Surrogate-model predictions

| compound | method | remark | work of separation [J/m²] |
|---|---|---|---|
| Ti2AlC (0001) (P63/mmc)/Re (0001) (P63/mmc) interface | estimated r²SCAN+rVV10 | - | 5.32 |
| LuMg (110) (Pm-3m)/LiCl (100) (Fm-3m) interface | estimated r²SCAN+rVV10 | this method failed a lab check: work of separation | 0.48 |
| Pt (110) (Fm-3m)/VTc (110) (Pm-3m) interface | estimated r²SCAN+rVV10 | - | 5.27 |
| LaCd (110) (Pm-3m)/Dy2O2Te (103) (I4/mmm) interface | estimated r²SCAN+rVV10 | this method failed a lab check: work of separation | 1.5 |
| B6O (01-12) (R-3m)/NaMgF3 (001) (Pnma) interface | estimated r²SCAN+rVV10 | - | 1.24 |
| CoAl(110) on WSi2(110) (molybdenum disilicide structure) | estimated r²SCAN+rVV10 | this method has passed no lab check, and failed one on pairs that react | 4.11 |
| MgB4 (100) (Pnma)/InP (111)B (F-43m) interface | estimated r²SCAN+rVV10 | - | 1.26 |
| Pm-3m Ni3Si(110) on P3221 SiO2(10-11) | estimated r²SCAN+rVV10 | this method failed a lab check: work of separation | 2.5 |